Output of a DFT surrogate.

La₃RuAg₂ [P2/m], neutral missing Ru atom (VRu), μ_Ru at the Ru-rich limit by ML-r2SCAN -> energy of formation 0.81 eV
B20 PtGa, neutral missing Pt atom (VPt), μ_Pt at the Pt-rich limit by ML-r2SCAN -> energy of formation 1.23 eV
Sr₂TiP₂O₈ [P4bm], neutral missing Sr atom (VSr), μ_Sr at the Sr-rich limit by ML-r2SCAN+U -> energy of formation 5.67 eV
Ra₂LuSbO₆ [Fm3̄m], neutral missing O atom (VO), μ_O at the O-rich limit by ML-r2SCAN -> energy of formation 4.75 eV